Machine-learning estimates, not calculations

Task: estimate the surrogate r²SCAN+rVV10 result for Tm (10-10) grown on Ru (10-11).
Answer: work of separation (WoS) 4.4 J/m^2

Task: estimate the surrogate r²SCAN+rVV10 result for P4/mmm TiAlN2(001) [rock salt (100)] on P-62m SrAs(10-10) (remark: this method failed a lab check: work of separation).
Answer: work of separation (WoS) 1.1 J/m^2

Task: estimate the surrogate r²SCAN+rVV10 result for CuAl (10-1) grown on CoAl (110).
Answer: work of separation (WoS) 3.4 J/m^2

Q: What does surrogate r²SCAN+rVV10 give for MoSi2 (001) grown on V3Sb (100)?
A: The work of separation (WoS) is 3.7 J/m^2.

Q: What does surrogate r²SCAN+rVV10 give for GaAs (111)B grown on cubic ZnS (111)A?
A: The work of separation (WoS) is 1.9 J/m^2.

Q: What does surrogate r²SCAN+rVV10 give for YZn (110) grown on rhombohedral Ga2O3 (0001) (remark: this method failed a lab check: work of separation)?
A: The work of separation (WoS) is 2.7 J/m^2.

Task: estimate the surrogate r²SCAN+rVV10 result for ScAl3 (110) grown on Fe3Al (110).
Answer: work of separation (WoS) 3.4 J/m^2

Task: estimate the surrogate r²SCAN+rVV10 result for Pm-3m RuAl(110) on P-3m1 CaZn2P2(10-11) (remark: this method failed a lab check: work of separation).
Answer: work of separation (WoS) 1.9 J/m^2